Machine-learning estimates, not calculations

1. wurtzite AlN (space group P63mc), Mo on Al's site next to interstitial Be: estimated hybrid DFT (HSE06) binding energy of the complex for neutral defects (positive if bound) 1.43 eV
2. β-Si₃N₄, (K_Si–Hf_Si) defect complex: estimated hybrid DFT (HSE06) binding energy of the complex for neutral defects (positive if bound) 0.74 eV
3. zinc-blende SiGe (space group F-43m), Al on Ge's site next to In on Ge's site, an ordered alloy: ML-hybrid DFT (HSE06) binding energy of the complex for Fermi energy at mid-gap (positive if bound) -0.32 eV
4. InGaZnO4 (space group P2/m), Ge on In's site next to Zr on In's site, an ordered alloy: surrogate hybrid DFT (HSE06) binding energy of the complex for Ge_In• + Zr_In• -> (Ge_In-Zr_In)•• (positive if bound) -0.22 eV
5. ordered Hf₀.₅Zr₀.₅O₂ (space group Pc), (La_Hf–Hf_O) defect complex, long-range-ordered alloy: ML-hybrid DFT (HSE06) binding energy of the complex for neutral defects (positive if bound) 3.87 eV
6. 2H-WSe₂ (space group P6₃/mmc), (Niᵢ–Hᵢ) defect complex: estimated hybrid DFT (HSE06) binding energy of the complex for Hᵢ× + Niᵢ× -> (Hᵢ-Niᵢ)× (positive if bound) 0.24 eV
7. α-Al₂O₃, (Li_Al–La_Al) defect complex: ML-predicted hybrid DFT (HSE06) binding energy of the complex for La_Al• + Li_Al• -> (La_Al-Li_Al)•• (positive if bound) 1.13 eV
8. Ga1 P1, (Pᵢ–Sr_Ga) defect complex: ML-hybrid DFT (HSE06) binding energy of the complex for Sr_Ga′ + Pᵢ• -> (Sr_Ga-Pᵢ)× (positive if bound) 0.79 eV
9. wurtzite GaN (space group P63mc), Ge on Ga's site next to interstitial C: estimated hybrid DFT (HSE06) binding energy of the complex for Ge_Ga• + Cᵢ× -> (Ge_Ga-Cᵢ)• (positive if bound) 0.15 eV
10. cubic Sc₂O₃ (space group Ia-3), (Liᵢ–W_Sc) defect complex: estimated hybrid DFT (HSE06) binding energy of the complex for W_Sc•• + Liᵢ• -> (W_Sc-Liᵢ)••• (positive if bound) -0.29 eV
11. In1 P1, (Oᵢ–S_P) defect complex: ML-estimated hybrid DFT (HSE06) binding energy of the complex for Fermi energy at mid-gap (positive if bound) 0.14 eV
12. bixbyite In₂O₃, (Kᵢ–N_O) defect complex: estimated hybrid DFT (HSE06) binding energy of the complex for N_O•• + Kᵢ• -> (N_O-Kᵢ)••• (positive if bound) -0.53 eV
13. As1 Ga1, (Hᵢ–Zr_Ga) defect complex: ML-estimated hybrid DFT (HSE06) binding energy of the complex for Zr_Ga• + Hᵢ′ -> (Zr_Ga-Hᵢ)× (positive if bound) 0.86 eV
14. monoclinic HfO2 (space group P21/c), Sn on Hf's site next to interstitial N: surrogate hybrid DFT (HSE06) binding energy of the complex for neutral defects (positive if bound) 0.17 eV
15. antiferrodistortive SrTiO₃, (Liᵢ–Cl_O) defect complex: ML-hybrid DFT (HSE06) binding energy of the complex for Cl_O• + Liᵢ• -> (Cl_O-Liᵢ)•• (positive if bound) -0.12 eV
16. tetragonal GeO₂, (S_O–Mg_Ge) defect complex: estimated hybrid DFT (HSE06) binding energy of the complex for neutral defects (positive if bound) 2.18 eV
17. beta-Ga₂O₃ (space group C2/m), (P_Ga–C_Ga) defect complex: ML-hybrid DFT (HSE06) binding energy of the complex for Fermi level at the host's own trapped hole's level (positive if bound) 0.07 eV
18. 4H-SiC (space group P63mc), Co on C's site next to Ga on Si's site: surrogate hybrid DFT (HSE06) binding energy of the complex for Co_C′ + Ga_Si′ -> (Co_C-Ga_Si)′′ (positive if bound) -0.5 eV
19. rhombohedral perovskite LaAlO₃, (Si_La–Ga_Al) defect complex: estimated hybrid DFT (HSE06) binding energy of the complex for Fermi energy at mid-gap (positive if bound) 0.16 eV
20. Ge, (Cᵢ–S_Ge) defect complex: ML-predicted hybrid DFT (HSE06) binding energy of the complex for S_Ge× + Cᵢ× -> (S_Ge-Cᵢ)× (positive if bound) 2.15 eV
21. molybdenite (MoS₂) (space group P6₃/mmc), (Hᵢ–In_Mo) defect complex: ML-predicted hybrid DFT (HSE06) binding energy of the complex for neutral defects (positive if bound) 1.66 eV
22. m-ZrO₂, (Mg_Zr–As_O) defect complex: ML-hybrid DFT (HSE06) binding energy of the complex for Fermi energy at mid-gap (positive if bound) 1.52 eV
23. BN (space group F-43m), Y on B's site next to interstitial Na: ML-estimated hybrid DFT (HSE06) binding energy of the complex for Y_B× + Naᵢ× + e⁻ -> (Y_B-Naᵢ)′ (positive if bound) 1.15 eV
24. wurtzite BeO (space group P6₃mc), (Coᵢ–Y_Be) defect complex: ML-hybrid DFT (HSE06) binding energy of the complex for Y_Be′ + Coᵢ′ -> (Y_Be-Coᵢ)′′ (positive if bound) 2.33 eV